compound  symmetry  system  method  remark  result
amorphous Hf70Y30 oxynitride with 73% N  -  -  ML-r²SCAN with HSE06's shift  a learned potential made the glass; this method failed a lab check  predicted Tauc band gap 2.91 eV
Hf<sub>2</sub>N<sub>2</sub>Se  P-3m1  (0001) surface plane, from the bulk band edges  ML-DFT-r2SCAN  -  ionization energy 6.18 eV
ordered TiGa<sub>0.5</sub>Al<sub>1.5</sub>  Cmmm  -  ML-DFT-r2SCAN  -  bulk modulus 119 GPa
film of trigonal titanium diselenide (0001) on hexagonal cadmium sulfide (10-10)  -  -  ML-r²SCAN+rVV10  this method failed a lab check  ideal work of separation (W<sub>sep</sub>) 0.29 J/m²
CdIBr  Pmmn  (001) surface plane  ML-r²SCAN+rVV10  -  ionization energy 6.79 eV
Al<sub>2</sub>Ge<sub>2</sub>As<sub>2</sub>O<sub>9</sub>  P-1  -  ML-r²SCAN+U  -  bulk modulus 37.2 GPa
ordered Mg<sub>0.5</sub>Zn<sub>0.5</sub>Se  P3m1  -  ML-DFT-r2SCAN  -  CBM effective mass 0.168 m_0
Y<sub>3</sub>GaSiSe<sub>7</sub>  P6<sub>3</sub>  -  ML-DFT-r2SCAN  -  modulus of rigidity 26.8 GPa
FeCu<sub>2</sub>P<sub>4</sub>WO<sub>14</sub>  C2  -  ML-r²SCAN+U  -  hole effective mass m<sub>p</sub>* 21.0 m_0
C2H10CoN2O4  P212121  -  ML-r²SCAN+U+rVV10  -  hole effective mass m<sub>p</sub>* 16.8 m_0
Y3ScCu4  P4/mmm  Sc and Y on each other's sites, charge: 0  ML-DFT-r2SCAN  -  energy cost of swapping two nearby atoms 0.04 eV
Ca2ZrTiSi2O10  P-1  Al on Zr's site  ML-r²SCAN with HSE06 band edges  further charges may be stable  E(+/0) - E<sub>VBM</sub> 1.25 eV
I-42d ZnSiAs2(110) on Pbcn MgNb2O6(100)  -  -  ML-r²SCAN+rVV10  this method failed a lab check  ideal work of separation (W<sub>sep</sub>) 0.81 J/m²
RuSbS  Pbca  O substituting for S  ML-DFT-HSE06  further charges may be stable  E(0/-) - E<sub>VBM</sub> 1.22 eV
Nb<sub>10</sub>C<sub>2</sub>N<sub>3</sub>  P6<sub>3</sub>/m  -  ML-DFT-r2SCAN  -  predicted bandgap energy 0.00 eV
Pm-3m RbGeI3(110) on I-42d CuInSe2(110)  -  -  ML-r²SCAN+rVV10 with HSE06 band edges  -  ΔE<sub>v</sub> (RbGeI<sub>3</sub> relative to CuInSe<sub>2</sub>) 0.46 eV